Estimated by a model fitted to DFT

We ran ML-predicted r2SCAN+rVV10 on the monoclinic Sr2Ru3O10 (10-1)/rock-salt potassium fluoride (100) interface (remark: this method failed a lab check: work of separation) and found that its work of separation per unit area is 0.46 J/m². We ran ML-predicted r2SCAN+rVV10 on Pnma Cr3C2(100) on Pm-3m ErMg(100) and found that its work of separation per unit area is 3.71 J/m². When the cubic calcium selenide (100)/chalcopyrite magnesium germanium arsenide (001) interface is calculated with ML-predicted r2SCAN+rVV10, the work of separation per unit area is 0.64 J/m². When the hexagonal nickel antimonide (0001)/orthorhombic CaAg (001) interface is calculated with ML-predicted r2SCAN+rVV10, the work of separation per unit area is 2.38 J/m². When lanthanum (001) bonded to V-terminated vanadium aluminum carbide (0001) is calculated with ML-predicted r2SCAN+rVV10 (remark: this method has passed no lab check, and failed one on pairs that react), the interface separation energy is 2.83 J/m². We ran ML-predicted r2SCAN+rVV10 on I4/mmm Y2BiO2(001) on Fd-3m Fe3O4(100) and found that its work of separation per unit area is 2.92 J/m². When the rhombohedral barium hexafluorotitanate (11-20)/rhombohedral uranyl fluoride (0001) interface is calculated with ML-predicted r2SCAN+rVV10, the work of separation per unit area is 0.21 J/m². We ran ML-predicted r2SCAN+rVV10 on the tetragonal yttrium disilicide (001)/tantalum nitride (11-20) [P-62m] interface and found that its work of separation per unit area is 1.88 J/m². We ran ML-predicted r2SCAN+rVV10 on P63/mmc NiAs(10-10) on Fm-3m Ni(110) and found that its work of separation per unit area is 3.58 J/m². When P63/mmc Hf(10-11) on I-42d CuAlTe2(001) is calculated with ML-predicted r2SCAN+rVV10 (remark: this method failed a lab check: work of separation), the work of separation per unit area is 2.32 J/m². We ran ML-predicted r2SCAN+rVV10 on the L12 trinickel silicide (100)/monoclinic titanium monoxide (201) interface and found that its work of separation per unit area is 3.43 J/m². When the rhombohedral Pt3Te4 (0001)/hexagonal magnesium diboride (10-10) interface is calculated with ML-predicted r2SCAN+rVV10, the work of separation per unit area is 1.35 J/m². When Pa-3 PdSb2(111) on P-3m1 CaI2(0001) is calculated with ML-predicted r2SCAN+rVV10 (remark: this method failed a lab check: work of separation), the work of separation per unit area is 0.47 J/m². We ran ML-predicted r2SCAN+rVV10 on the trigonal titanium ditelluride (0001)/cubic lanthanum hexaboride (111) interface and found that its work of separation per unit area is 0.55 J/m². We ran ML-predicted r2SCAN+rVV10 on the orthorhombic cobalt digermanide (110)/orthorhombic InGaN2 (100) [wurtzite (11-20)] interface (remark: this method failed a lab check: work of separation) and found that its work of separation per unit area is 2.41 J/m². We ran ML-predicted r2SCAN+rVV10 on Fm-3m HfN(100) on Pm-3m CoGa(110) and found that its work of separation per unit area is 2.67 J/m².